Estimated by a model fitted to DFT

estimated r2SCAN+rVV10 gives cubic Sc3InN(110)/rhombohedral ScCl3(0001) (remark: this method failed a lab check: work of separation) an interfacial work of separation of 0.77 J m-2.
estimated r2SCAN+rVV10 gives hexagonal WC(11-20)/B3 AlSb(111)B (remark: this method failed a lab check: work of separation) an interfacial work of separation of 2.04 J m-2.
estimated r2SCAN+rVV10 gives P63/mmc Ti2InN(10-10) on Fm-3m Pd(100) an interfacial work of separation of 2.86 J m-2.
estimated r2SCAN+rVV10 predicts that hexagonal LaBr3(11-20)/cubic AlP(110) has an interfacial work of separation of 0.44 J m-2.
estimated r2SCAN+rVV10 predicts that Pmn21 WTe2(001) on Fm-3m Ni(100) has an interfacial work of separation of 1.6 J m-2.
estimated r2SCAN+rVV10 gives YF3(010) (β-YF3 structure) with a Ca(111) overlayer (remark: this method failed a lab check: a work of adhesion's change between two substrates) an interfacial work of separation of 0.57 J m-2.
estimated r2SCAN+rVV10 predicts that hexagonal TiB2(10-11)/SiC(110) (F-43m) (remark: this method failed a lab check: work of separation) has an interfacial work of separation of 3.53 J m-2.
estimated r2SCAN+rVV10 gives Fddd TiGe2(111) on P63/mmc Ta4AlC3(0001) an interfacial work of separation of 3.67 J m-2.
estimated r2SCAN+rVV10 gives cubic CoSi2(110)/rhombohedral RbSmSe2(10-14) (remark: this method failed a lab check: work of separation) an interfacial work of separation of 0.87 J m-2.
estimated r2SCAN+rVV10 predicts that rhombohedral PdCoO2(01-12)/orthorhombic Sr2PdO3(001) (remark: this method failed a lab check: work of separation) has an interfacial work of separation of 0.82 J m-2.
estimated r2SCAN+rVV10 predicts that TiSi2(021) (Cmcm)/monoclinic Sc2Si2O7(110) (remark: this method failed a lab check: work of separation) has an interfacial work of separation of 0.64 J m-2.
estimated r2SCAN+rVV10 predicts that cubic PtAl(100)/body-centered cubic V(100) has an interfacial work of separation of 3.79 J m-2.
estimated r2SCAN+rVV10 predicts that trigonal ZrTe2(0001)/rhombohedral Ba2PCl(0001) (remark: this method failed a lab check: work of separation) has an interfacial work of separation of 0.23 J m-2.
estimated r2SCAN+rVV10 predicts that tetragonal MgH2(110)/SiC(110) (F-43m) has an interfacial work of separation of 2.12 J m-2.
estimated r2SCAN+rVV10 gives tetragonal YSi2(101)/tetragonal PtS(101) (remark: this method failed a lab check: work of separation) an interfacial work of separation of 2.14 J m-2.
estimated r2SCAN+rVV10 gives Fm-3m Th(111) on I41/amd YPO4(100) (remark: this method failed a lab check: work of separation) an interfacial work of separation of 1.2 J m-2.
estimated r2SCAN+rVV10 predicts that cubic ScAl3(100)/tetragonal Sn(110) has an interfacial work of separation of 1.69 J m-2.
estimated r2SCAN+rVV10 gives body-centered cubic Na(110)/tetragonal V3B2(201) an interfacial work of separation of 1.4 J m-2.
estimated r2SCAN+rVV10 predicts that cubic InSb(110)/cubic K2Se(110) has an interfacial work of separation of 0.44 J m-2.
estimated r2SCAN+rVV10 gives body-centered cubic Ta(110)/cubic NaCl(110) (remark: this method failed a lab check: work of separation) an interfacial work of separation of 0.58 J m-2.
estimated r2SCAN+rVV10 predicts that tetragonal Nb5Se4(110)/polar orthorhombic ZrO2(110) (remark: this method failed a lab check: work of separation) has an interfacial work of separation of 1.2 J m-2.
estimated r2SCAN+rVV10 gives Im-3m Li(110) on P6/mmm SrAg5(0001) an interfacial work of separation of 1.7 J m-2.
estimated r2SCAN+rVV10 predicts that cubic LaPt2(110)/cubic Mo3Ga(110) has an interfacial work of separation of 3.93 J m-2.
estimated r2SCAN+rVV10 gives tetragonal Ti2N(110)/D019 Ti3Al(10-10) an interfacial work of separation of 3.73 J m-2.